formula & functional & remark & work of separation W_sep [J/m2] \\
\hline
Y(0001) on Mg-ended MgB2(0001) (aluminium diboride structure) & ML-r2SCAN+rVV10 & this method failed a lab check & 2.32 \\
TiC(001) with a W(110) overlayer & ML-r2SCAN+rVV10 & this method failed a lab check & 4.13 \\